CoAl(110) on In2O3(0001) (corundum structure) | ML-r2SCAN+rVV10 with HSE06 band edges | electron barrier -0.56 eV
TiN(001) deposited on baryte-type BaSO₄(100) | ML-r2SCAN+rVV10 with HSE06 band edges | electron barrier 1.92 eV
Cu(111) deposited on In₂O₃(0001) (corundum type) | ML-r2SCAN+rVV10 with HSE06 band edges | electron barrier -0.05 eV
Au(111) deposited on scheelite-type SrMoO₄(112) | ML-r2SCAN+rVV10 with HSE06 band edges | electron barrier 1.89 eV
Cu(111) deposited on X2 oxyorthosilicate-type Y₂SiO₅(1̄11) | ML-r2SCAN+rVV10 with HSE06 band edges | electron barrier 3.05 eV
Ni(001) deposited on matlockite-type LaOBr(001) | ML-r2SCAN+rVV10 with HSE06 band edges | electron barrier 1.42 eV
Cu(111) deposited on rock salt-type KBr(001) | ML-r2SCAN+rVV10 with HSE06 band edges | electron barrier 2.43 eV
Y(0001) deposited on rhombohedral oxyfluoride-type YOF(0001) | ML-r2SCAN+rVV10 with HSE06 band edges | electron barrier 1.42 eV
La(111) deposited on orthorhombic perovskite-type NaTaO₃(010) | ML-r2SCAN+rVV10 with HSE06 band edges | electron barrier 0.01 eV
Be(0001) on MgO(110) (rock salt structure) | ML-r2SCAN+rVV10 with HSE06 band edges | electron barrier 2.75 eV
Rh(111) deposited on zircon-type ZrSiO₄(100) | ML-r2SCAN+rVV10 with HSE06 band edges | electron barrier 2.47 eV
CoAl(110) on CaWO4(001) (scheelite structure) | ML-r2SCAN+rVV10 with HSE06 band edges | electron barrier 1.23 eV